Surrogate-model predictions

With ML-r²SCAN+rVV10, we obtain for the cubic TbAs(100)/orthorhombic Cu2GeTe3(121) interface an interfacial work of separation of 0.64 J m-2. Calculations on the hexagonal Sr(10-11)/hexagonal Cr2AlC(0001) interface with ML-r²SCAN+rVV10 yield an interfacial work of separation of 2.04 J m-2. With ML-r²SCAN+rVV10, we obtain for the tetragonal Nb4N5(100)/orthorhombic Ca2GeO4(101) interface (remark: this method failed a lab check: work of separation) an interfacial work of separation of 1.72 J m-2. Calculations on Pm-3m SmRh(110) on Cmc21 Ca3Ti2O7(110) with ML-r²SCAN+rVV10 (remark: this method failed a lab check: work of separation) yield an interfacial work of separation of 1.52 J m-2.